Machine-learning estimates, not calculations

Formula & Space group & Case & Method & Remark & Result \\
\hline
hexagonal boron nitride & - & O-for-N substitution paired with a Ni-for-B substitution & surrogate HSE06 hybrid DFT & - & binding energy ((Ni_{B}–O_{N})¹⁻ formed from Ni_{B}²⁻ + O_{N}¹⁺, isolated defects minus complex) 4.23 eV \\
diamond cubic Si & Fd-3m & interstitial Fe next to interstitial vanadium (V, which isn't a vacancy) & estimated HSE06 hybrid DFT & - & binding energy ((Feᵢ–vanadiumᵢ)²⁺ formed from Feᵢ¹⁺ + vanadiumᵢ¹⁺, isolated defects minus complex) 0.24 eV \\
InGaZnO₄ (indium gallium zinc oxide) & P2/m & F interstitial paired with a Re-for-Zn substitution, modeled as an ordered alloy & estimated HSE06 hybrid DFT & - & binding energy ((Re_{Zn}–Fᵢ)³⁺ formed from Re_{Zn}⁴⁺ + Fᵢ¹⁻, isolated defects minus complex) 1.51 eV \\
monoclinic hafnium dioxide & P2₁/c & Fe interstitial paired with a Sr-for-Hf substitution & surrogate HSE06 hybrid DFT & - & binding energy ((Sr_{Hf}–Feᵢ)²⁻ formed from Sr_{Hf}²⁻ + Feᵢ⁰, isolated defects minus complex) 0.35 eV \\
cubic yttrium(III) oxide & - & K interstitial paired with a Cu interstitial & surrogate HSE06 hybrid DFT & - & binding energy ((Cuᵢ–Kᵢ)³⁺ formed from Cuᵢ²⁺ + Kᵢ¹⁺, isolated defects minus complex) -0.44 eV \\
zinc-blende GaAs & F-43m & Cd on Ga's site next to Mo on Ga's site & surrogate HSE06 hybrid DFT & - & binding energy (neutral pair from neutral constituents, isolated defects minus complex) 1.11 eV \\
β-Ga2O3 & C2/m & La on Ga's site next to Ti on Ga's site & estimated HSE06 hybrid DFT & - & binding energy (neutral pair from neutral constituents, isolated defects minus complex) 0.05 eV \\
4H-carborundum & P6₃mc & Cd-for-C substitution paired with a Be-for-C substitution & ML-HSE06 hybrid DFT & shallow levels aren't counted & trap level Et − Ev (2+/1+) 0.24 eV \\
GaN (gallium(III) nitride) & - & O interstitial paired with a Be interstitial & ML-predicted HSE06 hybrid DFT & shallow levels aren't counted & trap level Et − Ev (2+/0) 1.61 eV \\
WSe2 & P63/mmc & Au migration by the interstitial mechanism, bulk 2H, charge +1 & ML-r2SCAN meta-GGA & - & migration barrier 0.86 eV \\
AlN (aluminium nitride) & - & O interstitial paired with a Fe interstitial & ML-predicted HSE06 hybrid DFT & shallow levels aren't counted & trap level Et − Ev (2+/1+) 1.2 eV \\
monoclinic zirconium oxide & - & Ga-for-Zr substitution paired with a Cd-for-Zr substitution & surrogate HSE06 hybrid DFT & - & binding energy ((Cd_{Zr}–Ga_{Zr})¹⁺ formed from Cd_{Zr}⁰ + Ga_{Zr}¹⁺, isolated defects minus complex) 1.14 eV \\
β-trisilicon tetranitride & - & Zrᵢ migration, q = +4 & ML-estimated HSE06 hybrid DFT & - & migration barrier 0.75 eV \\
ZnO (zinc(II) oxide) & - & P-for-Zn substitution paired with an Al-for-Zn substitution & ML-predicted HSE06 hybrid DFT & - & binding energy ((Al_{Zn}–P_{Zn})⁴⁺ formed from Al_{Zn}¹⁺ + P_{Zn}³⁺, isolated defects minus complex) -1.33 eV \\
α-quartz silicon dioxide & - & Sn-for-Si substitution paired with a Cd-for-Si substitution & ML-estimated HSE06 hybrid DFT & - & binding energy ((Cd_{Si}–Sn_{Si})⁰ formed from Cd_{Si}⁰ + Sn_{Si}⁰, isolated defects minus complex) 0.52 eV \\
hexagonal lanthanum(III) oxide & P3̄m1 & In-for-La substitution paired with a Hf-for-La substitution & estimated HSE06 hybrid DFT & - & binding energy ((Hf_{La}–In_{La})²⁻ formed from Hf_{La}⁰ + In_{La}²⁻, isolated defects minus complex) 0.4 eV \\
α-Al2O3 & R-3c & Be on Al's site next to Zr on Al's site & surrogate HSE06 hybrid DFT & - & binding energy ((Be_{Al}–Zr_{Al})¹⁻ formed from Be_{Al}¹⁻ + Zr_{Al}⁰, isolated defects minus complex) 0.37 eV \\
CdTe (cadmium(II) telluride) & - & P-for-Te substitution paired with an Ag-for-Cd substitution & estimated HSE06 hybrid DFT & - & binding energy ((Ag_{Cd}–P_{Te})²⁻ formed from Ag_{Cd}¹⁻ + P_{Te}¹⁻, isolated defects minus complex) -0.32 eV \\
HfZrO4 & Pc & B on Hf's site next to interstitial Li, an ordered alloy & ML-HSE06 hybrid DFT & - & binding energy (neutral pair from neutral constituents, isolated defects minus complex) 5.47 eV \\
cubic boron monoarsenide & - & B self-interstitial paired with a Ti-for-B substitution & surrogate HSE06 hybrid DFT & - & binding energy ((Ti_{B}–Bᵢ)¹⁺ formed from Ti_{B}⁰ + Bᵢ¹⁺, isolated defects minus complex) 0.73 eV \\
α-quartz germanium oxide & P3₁21 & S-for-O substitution paired with a Li-for-Ge substitution & ML-estimated HSE06 hybrid DFT & - & binding energy ((Li_{Ge}–S_{O})²⁺ formed from Li_{Ge}¹⁺ + S_{O}¹⁺, isolated defects minus complex) 5.85 eV \\